Approximate values from a learned model for materials that may not exist

ML-r2SCAN+rVV10 run on non-crystalline Hf₁₉La₁₁.₆Ti₄.₆O₆₄.₇ (remark: a learned potential made the glass) finished: E = 114 GPa
ML-r2SCAN+rVV10 with HSE06 band edges run on Sb₂Te₃ (0001) with a FeSe₂ (001) overlayer finished: VBO (FeSe₂ relative to Sb₂Te₃) = -0.4 eV
ML-r2SCAN+rVV10 run on non-crystalline silicon-carbon-oxygen (49 at.% Si, 44 at.% C and 7 at.% O, 2.331 g/cm3) (remark: a learned potential made the glass) finished: E = 170 GPa
ML-r2SCAN+rVV10 with HSE06 band edges run on Ca₄Sb₂O (001) with a KNiF₃ (110) overlayer finished: VBO (KNiF₃ relative to Ca₄Sb₂O) = -4.6 eV
ML-r2SCAN+rVV10 with HSE06 band edges run on MnIr (110)/AgAlO₂ (10-10) stack (remark: this method failed a lab check) finished: n-type SBH = 1.0 eV
ML-DFT (r2SCAN) run on ZrNbSi₄ (space group Imma, no. 74) finished: direction-averaged coefficient of linear thermal expansion (CLTE) at room temperature = 8 ppm/K
ML-r2SCAN+rVV10 run on Rb₂KBP₂ (space group C2/c, no. 15) finished: electron effective mass = 0.7 m₀
ML-DFT (r2SCAN) run on S-doped Ta at 700 K finished: free energy of solute segregation to grain boundaries = -2.3 eV
ML-DFT (r2SCAN) run on MgOsF₆ (space group R-3, no. 148) finished: effective mass of a hole (m*h) = 19 m₀
ML-DFT (r2SCAN) run on ZrInN₂ (space group P4/mmm, no. 123), (110) face finished: work function φ = 3.1 eV
ML-r2SCAN+rVV10 run on MnTiTe₂ (space group Pnnm, no. 58) finished: predicted bandgap = 0.0 eV
ML-r2SCAN+rVV10 run on MgInF₅·7H₂O (space group P-1, no. 2) finished: electron effective mass = 0.6 m₀